These calculated values have been blurred a little, so none is exact.

[approximate HSE06] The migration barrier (within the (1 1 1) plane) for Br_i migration in fluorite-type CaF2 (Fm-3m, #225, singly negative) is about 0.50 eV.
Approximate HSE06 | Be_i migration in hexagonal BN (P63/mmc, #194, doubly positive) | migration barrier (within the (0 0 1) plane) | 0.63 eV
Here the migration barrier (in all three dimensions) for Fe_i migration in bixbyite In2O3 (Ia-3, #206, doubly positive, unpaired electrons: 4) is given by approximate HSE06 as about 0.31 eV.
For Br_i migration in θ-Al2O3 (C2/m, #12, singly positive), we find the approximate HSE06 migration barrier (along [0 1 0]) to be about 0.25 eV.
For Sn_i migration in fluorite-type CaF2 (Fm-3m, #225, doubly positive) (remark: r2SCAN's barrier changed by -0.37 eV from the smaller supercell to the larger, so it may not be converged in the cell's size), the migration barrier (in all three dimensions) expected from approximate HSE06 is about 2.65 eV.
The approximate HSE06 migration barrier (within the (0 0 1) plane) for Ti_i migration in bulk 2H-MoS2 (P63/mmc, #194, doubly positive, unpaired electrons: 2) (remark: r2SCAN's barrier changed by -0.16 eV from the smaller supercell to the larger, so it may not be converged in the cell's size) is 1.2 eV.
At the approximate r²SCAN level, the migration barrier (in all three dimensions) for He_i migration in corundum Al2O3 (R-3c, #167, net charge 0) is about 2.4 eV.
The approximate HSE06 number for the migration barrier (within the (0 0 1) plane) of C_i migration in bulk 2H-WSe2 (P63/mmc, #194, net charge 0) is about 2.32 eV.
